A fitted model's guesses:

With ML-r²SCAN+rVV10, we obtain for Cu₃Au(111) bonded to BeO(101̄0) (wurtzite structure) (remark: this method failed a lab check) a work of separation of 0.65 J/m². With ML-r²SCAN, we obtain for amorphous SiO2/HfO2 with an oxide layer of 50% Ca and 50% W (remark: a learned potential made the glass; this method failed a lab check; the HfO2 is largely crystalline) a threshold shift of -0.493 V. With ML-r²SCAN+rVV10, we obtain for amorphous Al23Zr22Te55 (remark: a learned potential made the glass) a formation energy of -0.52 eV/atom. With ML-r²SCAN+rVV10, we obtain for a-Zn₀.₄₇Ge₀.₃Al₀.₂₃O₁.₄₂ (remark: a learned potential made the glass) a formation energy of -2.03 eV/atom. Calculations on amorphous titanium silicon oxynitride (Ti₀.₆₈Si₀.₃₂O₁.₆₆N₀.₂₂₆) with ML-HSE (remark: a learned potential made the glass) yield an estimated gap with tail states of 3.34 eV. Calculations on Pt₂Pd₆SnGa₂Sr₂ (C2/m, monoclinic) with ML-r²SCAN yield an estimated band gap of 0.00 eV. With ML-r²SCAN+rVV10, we obtain for CdSe(112̄0) (P6₃mc) on top of ScAl₃N₄(010) (Cm) [wurtzite (11-20)] (remark: this method failed a lab check) a work of separation of 0.82 J/m². With ML-r²SCAN, we obtain for the AlN(0001̄)–Nb₃Pt interface an interface energy of 2.32 J/m². Calculations on TiN(110)/MoSSe monolayer (Se side down) with ML-r²SCAN+rVV10 yield a unrelaxed work of separation of 1.11 J/m². Calculations on W₂NbB (Pmmn, orthorhombic) with ML-r²SCAN yield a phonon-limited resistivity at 300 K of 17.2 μΩ cm. With ML-r²SCAN, we obtain for Ge and S on each other's sites in Ge2S3 (P21/c) (charge: 0) an energy to exchange two nearby atoms of 2.64 eV. With ML-r²SCAN+rVV10 with HSE06 band edges, we obtain for Fm-3m Al(110) on P-3m1 CaMg2Sb2(0001) (remark: this method failed a lab check) an electron barrier of 0.70 eV. Calculations on the junction between InAlAs (In content 37.5%) and In₀.₆₈₇₅Al₀.₁₂₅Ga₀.₁₈₇₅As₀.₁₈₇₅P₀.₈₁₂₅, (001) orientation, at the in-plane lattice constant of In₀.₅Al₀.₅As with ML-HSE06 with spin–orbit coupling (remark: this method failed a lab check) yield an electron barrier from the first layer into the second of -0.28 eV. Calculations on La5Si2Bi2 (Cmce) with ML-r²SCAN yield a shear modulus of 24.6 GPa. With ML-HSE06 on a learned potential's paths, we obtain for O vacancy hopping in VMg₂BiO₆ (Pnma, orthorhombic) (ion charge: -2, path: the easiest) a migration barrier of 0.71 eV. Calculations on Ba(110) on MgWO4(−111) (wolframite structure) with ML-r²SCAN+rVV10 with HSE06 band edges yield an electron barrier of 0.39 eV. Calculations on ThMnB4 (Pbam) with ML-r²SCAN yield a shear modulus of 179 GPa. Calculations on the junction between In₀.₉₃₇₅Al₀.₀₆₂₅As₀.₆₂₅P₀.₃₇₅ and Zn₀.₂₅Cd₀.₃₁₂₅Mg₀.₄₃₇₅Se, (110) orientation, at the in-plane lattice constant of Ge with ML-HSE06 with spin–orbit coupling (remark: this method failed a lab check) yield a hole barrier from the first layer into the second of 1.24 eV. With an ML model of a learned potential, we obtain for amorphous tellurium titanium oxynitride (Te₀.₉₂Ti₀.₀₈O₁.₃₈₁N₀.₄₁₃) a density of 4.71 g/cm³. Calculations on NbN(101̄0) (P6̄m2) on BaHCl(001) (P4/nmm) with ML-r²SCAN+rVV10 with HSE06 band edges (remark: this method failed a lab check) yield an electron barrier of 3.53 eV. Calculations on Hf3Mg3TiZn4InPt4 (F-43m) with ML-HSE yield an estimated band gap of 0.00 eV. Calculations on the (100) surface of AgAsS (Pnma, orthorhombic) (from the bulk band edges) with ML-HSE yield an ionization energy of 4.92 eV. Calculations on La₂Te₂S (Ibam, orthorhombic) with ML-r²SCAN and r²SCAN+rVV10 yield a static permittivity of 19.2. Calculations on C₄H₅DyN₂O₇S (P2₁/c, monoclinic) with ML-r²SCAN+rVV10 yield an energy of formation of -1.19 eV/atom.